{"formula": "P63mc InN(10-10) on P4/nmm BiOI(001)", "xc": "ML-r2SCAN+rVV10 with HSE06 band edges", "ΔEv (InN relative to BiOI) [eV]": 1.48}
{"formula": "Mg₃TcO₄", "sg": "P4̄3m", "xc": "ML-r2SCAN+U", "ΔEf [eV per atom]": -2.36}
{"formula": "Sr7TiN6", "sg": "Ibam", "xc": "ML-r2SCAN", "electron band mass [m_e]": 0.39}
{"formula": "WRh3 on GaAs(110)", "xc": "ML-r2SCAN", "interface energy E_int [J/m2]": 0.73}
{"formula": "SiTe₂Se₈ (100) surface", "sg": "P1̄", "xc": "ML-r2SCAN", "valence band maximum below the vacuum level [eV]": 5.48}
{"formula": "R-3m BaNiF6(10-10) on C2/m In2Si2O7(010)", "xc": "ML-r2SCAN+rVV10", "remark": "this method failed a lab check", "work per unit area to separate the interface into two free surfaces [J/m2]": 0.68}
{"formula": "GaSi₄H₃Se", "sg": "P2₁/m", "xc": "ML-HSE06, on the structure from r2SCAN", "high-frequency dielectric constant (HSE06)": 6.06}
{"formula": "Co₂₁Sn₂C₆", "sg": "Fm3̄m", "xc": "ML-PBEsol", "elastic shear modulus [GPa]": 115}
{"formula": "LaSe₂S bilayer", "xc": "ML-r2SCAN+rVV10", "remark": "this method failed a lab check", "energy per unit area required to separate the layers [J/m2]": 0.364}
{"formula": "Mn₆Sb₂S₉ (101̄0) surface", "sg": "P3̄1m", "xc": "ML-r2SCAN+rVV10", "valence band maximum below the vacuum level [eV]": 5.22}
{"formula": "BaNpS3", "sg": "Pnma", "xc": "ML-r2SCAN+rVV10", "elastic shear modulus [GPa]": 28.5}
{"formula": "YC₂ deposited on BeTe (001)", "xc": "ML-r2SCAN", "interface energy E_int [J/m2]": -0.46}
{"formula": "a-SiO₂/a-HfO₂ heterostructure with a ternary oxide interlayer of 75 cation% Pr and 25 cation% Sn", "xc": "ML-r2SCAN", "remark": "a learned potential made the glass; this method failed a lab check; the HfO2 is largely crystalline", "gate threshold voltage shift [V]": -0.490}
{"formula": "Ba₃Ga₄Po₈B₂Se₄", "sg": "Pm", "xc": "ML-r2SCAN", "bulk modulus B [GPa]": 25.4}
{"formula": "glassy Hf₀.₇₂Mg₀.₂₈O₁.₇₂", "xc": "ML-r2SCAN+rVV10", "remark": "a learned potential made the glass", "density [g/cm³]": 8.27}
{"formula": "Ni₂Fe", "sg": "Cmcm", "xc": "ML-r2SCAN, quasi-harmonic to first order", "mean linear thermal expansion coefficient at 300 K from r2SCAN [ppm/K]": 11.5}